Predictions of a model fitted to DFT for known or invented materials (not first-principles results)

When the AlNi₂GePt₆(001) surface (Pmma) is calculated with ML-r2SCAN meta-GGA, the E_surf is 1.61 J/m2. We ran ML-r2SCAN meta-GGA on the (111) surface of Cd15Zn16RhPTe31 (Cm) and found that its E_surf is 0.35 J/m2.